Estimated by a model fitted to DFT

Calculations on cubic MgAg(100) on an orthorhombic Cd₂GeAs₄(001) substrate with estimated r2SCAN+rVV10 (remark: this method failed a lab check: work of separation) yield a work of separation of 1.1 J/m². Calculations on Fddd TiGe2(111) on Cmcm YSi(010) with estimated r2SCAN+rVV10 yield a work of separation of 2.1 J/m². With estimated r2SCAN+rVV10, we obtain for δ-NbN(100) on a rhombohedral NaScO₂(0001) substrate (remark: this method failed a lab check: work of separation) a work of separation of 0.4 J/m². With estimated r2SCAN+rVV10, we obtain for fcc Co(100) on a cubic CsPbF₃(100) substrate (remark: this method failed a lab check: work of separation) a work of separation of 0.6 J/m². With estimated r2SCAN+rVV10, we obtain for orthorhombic BaBr₂(001) on a TiSi2-type RuAl₂(001) substrate a work of separation of 0.6 J/m². Calculations on tetragonal Hf₂Si(001) on a tetragonal HgCdTe₂(001) [zincblende (100)] substrate with estimated r2SCAN+rVV10 (remark: this method failed a lab check: work of separation) yield a work of separation of 2.5 J/m². Calculations on Fd-3m LaPt2(100) on Fm-3m CsH(100) with estimated r2SCAN+rVV10 (remark: this method failed a lab check: work of separation) yield a work of separation of 1 J/m². Calculations on cubic ScPt(110) on a trigonal Ti₃O(0001) substrate with estimated r2SCAN+rVV10 yield a work of separation of 3.4 J/m². With estimated r2SCAN+rVV10, we obtain for tetragonal YB₄(100) on a hexagonal TaSi₂(101̄1) substrate a work of separation of 2.4 J/m². Calculations on cubic InSb(111)B on a cubic Rb₂O(111) substrate with estimated r2SCAN+rVV10 yield a work of separation of 1 J/m². Calculations on Pm-3m NiAl(110) on I4/mmm ZrAl3(001) with estimated r2SCAN+rVV10 yield a work of separation of 3 J/m². Calculations on P21/m Nb2Se3(10-1) on Fm-3m Rb2TeCl6(100) with estimated r2SCAN+rVV10 (remark: this method failed a lab check: work of separation) yield a work of separation of 0.2 J/m². Calculations on Im-3m Cr(111) on Fm-3m TiN(100) with estimated r2SCAN+rVV10 yield a work of separation of 2.7 J/m². With estimated r2SCAN+rVV10, we obtain for Pnma SrRuO3(010) on Pnma ZrPtGe(100) a work of separation of 5.5 J/m². With estimated r2SCAN+rVV10, we obtain for P-31c Ti3O(0001) on Cmcm ZrSi2(010) a work of separation of 5.3 J/m². Calculations on 1T-PdTe₂(0001) on a Td-WTe₂(001) substrate with estimated r2SCAN+rVV10 yield a work of separation of 0.3 J/m². Calculations on R-3c Al2O3(0001) on R-3m Ba2NF(01-12) with estimated r2SCAN+rVV10 yield a work of separation of 1.7 J/m². With estimated r2SCAN+rVV10, we obtain for hexagonal WC(101̄0) on a tetragonal MoO₂(100) substrate a work of separation of 1.5 J/m². With estimated r2SCAN+rVV10, we obtain for 1T-PtTe₂(0001) on a C15 MgCu₂(110) substrate a work of separation of 1.5 J/m². With estimated r2SCAN+rVV10, we obtain for tetragonal Zr₂Ni(110) on a cubic Pd₁₃Te₃(111) substrate a work of separation of 4.5 J/m². With estimated r2SCAN+rVV10, we obtain for P63/mmc NbSe2(0001) on Pm-3m TmTl(111) a work of separation of 2 J/m². Calculations on orthorhombic Sr₃P₄(100) on an orthorhombic PdSe₂(001) substrate with estimated r2SCAN+rVV10 yield a work of separation of 0.8 J/m². Calculations on orthorhombic YSi(001) on a trigonal CaCd₂Sb₂(0001) substrate with estimated r2SCAN+rVV10 (remark: this method failed a lab check: work of separation) yield a work of separation of 1.3 J/m². With estimated r2SCAN+rVV10, we obtain for orthorhombic Pt₂Ge₃(001) on a cubic Ca(111) substrate a work of separation of 2.4 J/m². With estimated r2SCAN+rVV10, we obtain for cubic AuZn(100) on a monoclinic As₂Te₃(001) substrate (remark: this method failed a lab check: work of separation) a work of separation of 1.2 J/m². With estimated r2SCAN+rVV10, we obtain for hexagonal CdS(101̄0) on a trigonal CaCd₂Sb₂(0001) substrate a work of separation of 0.6 J/m². Calculations on Cmcm Zr3AlN(021) on Immm Sr2PdO3(001) with estimated r2SCAN+rVV10 (remark: this method failed a lab check: work of separation) yield a work of separation of 1.7 J/m². Calculations on Pmmn Cu3Al(100) on Pnnm OsSb2(010) with estimated r2SCAN+rVV10 (remark: this method failed a lab check: work of separation) yield a work of separation of 1.8 J/m². Calculations on γ′-Cu₃Al(100) on a tetragonal TeO₂(110) substrate with estimated r2SCAN+rVV10 (remark: this method failed a lab check: work of separation) yield a work of separation of 0.8 J/m². Calculations on tetragonal Sr₄P₂O(001) on a hexagonal InGaO₃(101̄2) substrate with estimated r2SCAN+rVV10 yield a work of separation of 1.1 J/m². Calculations on hexagonal NbSe₂(0001) on a hexagonal MoSe₂(0001) substrate with estimated r2SCAN+rVV10 (remark: this method failed a lab check: work of separation) yield a work of separation of 0.4 J/m². Calculations on Pm-3m ZrRu(110) on P42/mnm TiO2(100) with estimated r2SCAN+rVV10 (remark: this method failed a lab check: work of separation) yield a work of separation of 2 J/m².